{"compound": "orthorhombic CaBe3GaH11", "space_group": "C2221", "system": "at 300 K", "method": "ML-r2SCAN meta-GGA", "median mean free path Λ of thermal energy carriers [nm]": 13.8}